Surrogate-model predictions

rhombohedral MgTiO3(0001) on a SiO2(101) (P4_12_12) substrate
functional: surrogate r2SCAN+rVV10
work of separation: 2.31 J/m2

F-43m GaN(111)B on P42/nmc HfO2(101)
functional: surrogate r2SCAN+rVV10
work of separation: 2.8 J/m2